formula & symmetry & system & theory & remark & result \\
\hline
NbN7 & P4/mmm & - & ML-DFT (r2SCAN) & - & bulk elastic modulus 45 GPa \\
LiAs6PSe5S6 & P-1 & Ta on Se's site & ML-DD-RSH-CAM & further charges may be stable & transition level ε(0/1−) measured from the VBM 1.7 eV \\